Estimated by a model fitted to DFT

Task: estimate the ML-r²SCAN+rVV10 result for Cu$_3$Al (100) (Pmmn) deposited on Be (0001) (P6$_3$/mmc).
Answer: work of separation per unit area 3 J/m^2

Task: estimate the ML-r²SCAN+rVV10 result for the Nb (110)/fluorite-type BaF$_2$ (111) interface (remark: this method failed a lab check: a work of adhesion's change between two substrates).
Answer: interface separation energy 0.7 J/m^2